Estimates from a network trained on simulations for known or invented materials:

Compound, Symmetry, System, Functional, Remark, Result
InCeF6, "P2/c, #13", -, ML-r²SCAN and r²SCAN+rVV10, -, static dielectric constant ε_0 8.6
CaMgPt2, "Pmmn, #59", -, ML-DFT-r2SCAN, -, heat of formation -0.86 eV atom⁻¹
Ir8Mg3Sc, "P3m1, #156", -, ML-DFT-r2SCAN, -, shear modulus μ 77 GPa
palladium (Pd), -, dilute solid solution of platinum, ML-DFT-r2SCAN, -, heat of solution ΔH_sol from the pure element -0.10 eV
Cs3LiHfSe4, P21/m, -, ML-DFT-HSE06, -, predicted E_g 3.64 eV
Sn3Zn2O8, "P4332, #212", 300 K, ML-DFT-r2SCAN, -, lattice thermal conductivity without isotope scattering 10.6 W m⁻¹ K⁻¹
Sn5Te16Pd10Rh, "C2, #5", -, ML-r²SCAN+rVV10, -, predicted E_g 0.00 eV
Al4Ra6Ge9O30, "P-1, #2", -, ML-DFT-r2SCAN, -, mean κ_lat at room temperature with no phonon–isotope scattering (r2SCAN phonon BTE) 1.44 W m⁻¹ K⁻¹
ZrPt2Zn, Fm-3m, -, ML-DFT-r2SCAN, -, heat of formation -0.87 eV atom⁻¹
KAmN4H8, "P1, #1", 300 K, ML-DFT-r2SCAN, -, lattice thermal conductivity without isotope scattering 1.68 W m⁻¹ K⁻¹
WS2 monolayer–Hf0.7Ga0.3O1.85 interface, -, -, ML-r²SCAN with hybrid band edges, a learned potential made the glass; this method failed a lab check, CBO (barrier for electrons) 1.49 eV
AlHg, "P4/mmm, #123", -, ML-r²SCAN+rVV10, -, heat of formation 0.15 eV atom⁻¹
Be4PtRh, "P63/mmc, #194", -, ML-DFT-r2SCAN, -, electrical resistivity at 300 K 10.9 micro-ohm cm
phosphorene monolayer in contact with In(101), -, -, ML-r²SCAN+rVV10, -, work of adhesion W_adh for rigid separation 0.51 J/m²
SnS monolayer in contact with TiTe2, -, -, ML-r²SCAN+rVV10 with HSE06 band edges, this method failed a lab check, Schottky barrier to the conduction band 1.72 eV
amorphous 73.4SiO2-19B2O3-7.6Li2O (mol%), -, -, ML-DFT-r2SCAN, a learned potential made the glass, low-frequency dielectric constant 4.22